Properties predicted by machine learning for known or invented materials:

We ran ML-r2SCAN on a learned potential's paths on migration of the strontium vacancy in tetragonal Sr₃In₂O₆ [I4/mmm] (ion charge: 2, path: the easiest) and found that its migration barrier is 0.9 eV.

We ran ML-r2SCAN on a learned potential's paths on migration of the germanium vacancy in orthorhombic HoCoGe₃ [Cmmm] (path: the easiest) and found that its migration barrier is 0.7 eV.

We ran ML-r2SCAN on a learned potential's paths on migration of the cesium vacancy in triclinic Cs₃MnCoSe₂O₁₀ [P1̄] (ion charge: 2, path: the easiest) and found that its migration barrier is 0.6 eV.

We ran ML-r2SCAN+rVV10 on a learned potential's paths on migration of the magnesium interstitial in monoclinic Mg₂In₂Te₅ [C2] (ion charge: 1, path: the easiest) and found that its migration barrier is 0.8 eV.

We ran ML-r2SCAN on a learned potential's paths on migration of the germanium vacancy in tetragonal MgNi₉AgGe₅ [P4̄m2] (path: the easiest) and found that its migration barrier is 0.9 eV.

When migration of the germanium vacancy in triclinic Ge₄TeS₃ [P1̄] (ion charge: 2, path: the easiest) is calculated with ML-HSE06 on a learned potential's paths, the migration barrier is 0.8 eV.

When migration of the oxygen vacancy in tetragonal potassium ferrite [I4̄2d] (ion charge: -2, path: the easiest) is calculated with ML-r2SCAN+U on a learned potential's paths, the migration barrier is 0.7 eV.

We ran ML-HSE06 on a learned potential's paths on migration of the oxygen vacancy in tetragonal La₂OS₂ [P4/nmm] (ion charge: -2, path: the easiest) and found that its migration barrier is 1.1 eV.

We ran ML-r2SCAN+rVV10 on a learned potential's paths on migration of the tellurium interstitial in orthorhombic Sc₃GaTe₆ [Cmc2₁] (ion charge: -2, path: the easiest) and found that its migration barrier is 0.3 eV.

We ran ML-r2SCAN+U on a learned potential's paths on migration of the terbium vacancy in orthorhombic TbTcO₃ [Pnma] (ion charge: 3, path: the easiest) and found that its migration barrier is 3.0 eV.

We ran ML-HSE06 on a learned potential's paths on migration of the zinc vacancy in monoclinic SrZnSbOSe₂ [P2₁/m] (ion charge: 1, path: the easiest) and found that its migration barrier is 0.7 eV.

When migration of the selenium vacancy in monoclinic Zr₂MnSe₆ [C2/m] (path: the easiest) is calculated with ML-r2SCAN+rVV10 on a learned potential's paths, the migration barrier is 1.2 eV.

We ran ML-r2SCAN on a learned potential's paths on migration of the oxygen vacancy in tetragonal strontium zirconium oxide [P4mm] (ion charge: -2, path: the easiest) and found that its migration barrier is 0.4 eV.

We ran ML-r2SCAN on a learned potential's paths on migration of the oxygen vacancy in monoclinic NaYIrO₄ [P2₁/c] (ion charge: -2, path: the easiest) and found that its migration barrier is 1.4 eV.

When Si migration by the vacancy mechanism in CrSi23O48 [C2] (charge: 2, path: the easiest) is calculated with ML-HSE06 on a learned potential's paths, the migration barrier is 2.3 eV.

When W migration by the vacancy mechanism in W3Ge [Pm-3n] (path: the easiest) is calculated with ML-r2SCAN on a learned potential's paths, the migration barrier is 2.3 eV.